Properties predicted by machine learning for real and hypothetical materials (not simulated directly).

ML-HSE06 predicts that CaSn$_{2}$Se$_{3}$ in No. 71 has a predicted band gap E$_{g}$ of 0.79 eV.

ML-HSE06+D3 predicts that Be$_{6}$PAs$_{3}$ in No. 206 has a predicted band gap E$_{g}$ of 1.08 eV.

ML-GW (G0W0@r²SCAN) predicts that IrSnGaS$_{2}$ in No. 63 has a predicted band gap E$_{g}$ of 1.11 eV.

ML-HSE06 gives Ag$_{2}$PF$_{8}$ in No. 12 a predicted band gap E$_{g}$ of 0.04 eV.

ML-HSE06 predicts that ZnTeO$_{4}$ in No. 13 has a predicted band gap E$_{g}$ of 2.80 eV.

ML-HSE06 predicts that CeTl$_{3}$Cl$_{7}$ in No. 8 has a predicted band gap E$_{g}$ of 2.00 eV.

ML-HSE06 gives MoSn$_{31}$Te$_{16}$Se$_{32}$ in No. 8 a predicted band gap E$_{g}$ of 0.22 eV.

ML-HSE06 predicts that Ho8NiCu8Pb7 in Fmm2, No. 42 (remark: 4f levels left out) has a predicted band gap E$_{g}$ of 0.00 eV.

ML-HSE06 predicts that Ag$_{8}$Nb$_{7}$Se$_{14}$S$_{6}$ in No. 6 has a predicted band gap E$_{g}$ of 0.00 eV.

ML-HSE06 gives RaH$_{2}$ in No. 131 a predicted band gap E$_{g}$ of 2.87 eV.

ML-HSE06 predicts that BiIr2O7 in P21/c has a predicted band gap E$_{g}$ of 0.04 eV.

ML-HSE06 predicts that AlCoFrF$_{6}$ in No. 74 has a predicted band gap E$_{g}$ of 4.99 eV.